Estimates, from a fitted model

Columns: ML-estimated thermal conductivity k [W/mK]; ML-estimated enthalpy of formation [eV/atom]
BaMg<sub>2</sub>CoSb<sub>3</sub>, 1.13 -0.59
Mg<sub>0.96</sub>Ge<sub>0.04</sub>, 65 -0.04
CrSnTe<sub>3</sub>, 1.20 -0.31
HgEr<sub>2</sub>S<sub>4</sub>, 1.71 -1.73
Sb<sub>1.5</sub>Bi<sub>0.5</sub>O<sub>3</sub>, 1.33 -1.40
CuPSe<sub>2</sub>, 2.15 -0.16
NbMgBi, 5.5 -0.21
Cu3Pb0.4945Pd0.4945N, 6.0 0.13
Ge0.83Nb0.17, 18.5 -0.19
AgMgIn<sub>3</sub>, 42.7 -0.14
Ca<sub>3</sub>Sb<sub>2</sub>Te<sub>6</sub>, 0.94 -0.99
CaBe<sub>2</sub>Sb<sub>2</sub>, 7.3 -0.43
Ba<sub>2</sub>Be<sub>2</sub>P<sub>3</sub>, 2.14 -0.95
Cs<sub>3</sub>Bi<sub>2</sub>Br<sub>6</sub>Cl<sub>3</sub>, 0.220 -1.45
Pb2AsBrO4, 1.15 -1.38
Hf<sub>0.83</sub>Ti<sub>0.17</sub>NiSb, 6.5 -0.66
Er2Yb2Nd2Si6O21 (C2/m), 3.61 -3.53
YbMg<sub>2</sub>Ge<sub>2</sub>, 3.93 -0.54
SmIrSb, 6.7 -0.97
SrCd(RuO<sub>3</sub>)<sub>2</sub>, 2.70 -1.65
CaAl<sub>1.5</sub>Ga<sub>1.5</sub>, 29.9 -0.39
Tb<sub>3</sub>Ni<sub>3</sub>Sb<sub>4</sub>, 3.10 -0.94
Li3ErB2O6, 2.90 -2.89
Na<sub>3</sub>NbS<sub>3.8</sub>O<sub>0.2</sub>, 1.04 -1.32
AlMoFe<sub>2</sub>, 19.4 -0.19
Ho<sub>1.96</sub>Ni<sub>0.04</sub>O<sub>3</sub>, 7.1 -3.88
Na2CrSiO6, 2.68 -2.27
Na2KTe3As3, 0.74 -0.56
Na0.92Ag0.08F, 3.56 -2.79
Fe<sub>0.99</sub>Hg<sub>0.01</sub>Te<sub>2</sub>, 3.11 -0.19
Mg<sub>8</sub>SiSn<sub>3</sub>, 3.84 -0.26
InGe0.95Ba0.05Te3, 0.63 -0.29